Surrogate-model predictions

We ran estimated r2SCAN+rVV10 on a BiGaO3(100)/Ba2ZrS4(001) stack and found that its W_sep is 1.12 J m-2.
When an InTe(111)/Bi2Te3(0001) stack is calculated with estimated r2SCAN+rVV10 (remark: this method failed a lab check: work of separation), the W_sep is 0.54 J m-2.
We ran estimated r2SCAN+rVV10 on a SrTl(110)/MgGeAs2(001) stack (remark: this method failed a lab check: work of separation) and found that its W_sep is 1.47 J m-2.
We ran estimated r2SCAN+rVV10 on a V(110)/TiSi2(001) [Fddd] stack and found that its W_sep is 5.05 J m-2.
When a VN(100)/LiPd(10-10) stack is calculated with estimated r2SCAN+rVV10, the W_sep is 2.12 J m-2.
When a NbGe2(10-10)/ScAlCO(01-12) stack is calculated with estimated r2SCAN+rVV10 (remark: this method failed a lab check: work of separation), the W_sep is 1.51 J m-2.
When Ccce AuSn4(001) on P4/mmm FePt(001) is calculated with estimated r2SCAN+rVV10, the W_sep is 2.95 J m-2.
When a NbAu2(11-20)/Cr(111) stack is calculated with estimated r2SCAN+rVV10, the W_sep is 3.64 J m-2.
When a Zr3Te(110)/Sn(100) stack is calculated with estimated r2SCAN+rVV10, the W_sep is 3.15 J m-2.
When a tetragonal YSi2(001)/ZnAl2Te4(100) stack is calculated with estimated r2SCAN+rVV10 (remark: this method failed a lab check: work of separation), the W_sep is 0.3 J m-2.
We ran estimated r2SCAN+rVV10 on Pnma PdSi(101) on I4/mcm Zr2Ni(211) and found that its W_sep is 3.63 J m-2.
When a ZrB2(11-20)/PdSi(101) stack is calculated with estimated r2SCAN+rVV10, the W_sep is 3.24 J m-2.
We ran estimated r2SCAN+rVV10 on P42/n Ag4SiO4(110) on P2/c InNbO4(010) and found that its W_sep is 1.13 J m-2.
When a Pb(111)/Mo3B2(110) stack is calculated with estimated r2SCAN+rVV10, the W_sep is 2.6 J m-2.
When a PtSe2(0001)/TmTl(100) stack is calculated with estimated r2SCAN+rVV10, the W_sep is 2.59 J m-2.
When a cubic ZrO2(111)/PbS(111) stack is calculated with estimated r2SCAN+rVV10, the W_sep is 0.33 J m-2.
We ran estimated r2SCAN+rVV10 on a TaRu(110)/PdGe(111) stack and found that its W_sep is 3.48 J m-2.
When P4/nmm SnO(001) on Pm-3m UO3(100) is calculated with estimated r2SCAN+rVV10, the W_sep is 0.59 J m-2.
We ran estimated r2SCAN+rVV10 on a TaTe2(20-1)/SnO2(100) stack (remark: this method failed a lab check: work of separation) and found that its W_sep is 0.36 J m-2.
We ran estimated r2SCAN+rVV10 on a DyH2(110)/Ti6O(0001) stack and found that its W_sep is 2.2 J m-2.
When a Nb3B2(110)/rhombohedral Ga2O3(0001) stack is calculated with estimated r2SCAN+rVV10 (remark: this method failed a lab check: work of separation), the W_sep is 2.74 J m-2.
When a Ba3As2O8(01-12)/InS(100) stack is calculated with estimated r2SCAN+rVV10, the W_sep is 0.55 J m-2.
We ran estimated r2SCAN+rVV10 on P6/mmm HfB2(10-11) on P63/mmc Ti3SiC2(10-12) and found that its W_sep is 4.08 J m-2.
We ran estimated r2SCAN+rVV10 on a Be(0001) coating on SrF2(110) (remark: this method failed a lab check: a work of adhesion's change between two substrates) and found that its W_sep is 0.31 J m-2.
When a Ba2PbO4(001)/ZnCr2O4(100) stack is calculated with estimated r2SCAN+rVV10, the W_sep is 1.55 J m-2.
We ran estimated r2SCAN+rVV10 on a Ta2B(001)/TiAlN2(110) [rock salt (100)] stack and found that its W_sep is 3.59 J m-2.
When a ZrW2(110)/Zr2Se(100) stack is calculated with estimated r2SCAN+rVV10, the W_sep is 2.81 J m-2.
When an Au(111)/Ge2Sb2Te5(0001) stack is calculated with estimated r2SCAN+rVV10 (remark: this method failed a lab check: work of separation), the W_sep is 0.72 J m-2.
When a Ca(111)/LaSn3(100) stack is calculated with estimated r2SCAN+rVV10, the W_sep is 1.9 J m-2.
When I4/mcm Ba3SiO5(001) on Fd-3m La2Sn2O7(100) is calculated with estimated r2SCAN+rVV10, the W_sep is 2.4 J m-2.
When a Pt3Sn(111) coating on HfSi(210) is calculated with estimated r2SCAN+rVV10 (remark: this method has passed no lab check, and failed one on pairs that react), the W_sep is 3.47 J m-2.
When a Pt2B(0001)/Na3As(0001) stack is calculated with estimated r2SCAN+rVV10 (remark: this method failed a lab check: work of separation), the W_sep is 1.16 J m-2.